Estimates from a network trained on simulations for possibly hypothetical materials (not simulated directly)

We ran ML-r2SCAN with HSE06 band edges on a Zr₂Ni/O-terminated diamond(001) Schottky contact (remark: this method failed a lab check) and found that its electron barrier height is 3.09 eV.
We ran ML-r2SCAN+rVV10 on Ti(0001) on Ca-ended CaSnO3(010) (orthorhombic perovskite structure) (remark: this method failed a lab check) and found that its W_sep is 2.37 J/m^2.
When VFe on AlGaAs2(001) is calculated with ML-r2SCAN with HSE06 band edges (remark: this method failed a lab check), the electron barrier height is 0.89 eV.
We ran ML-r2SCAN+rVV10 on K2CeInS4 (P212121) and found that its electron effective mass is 9.7 m₀.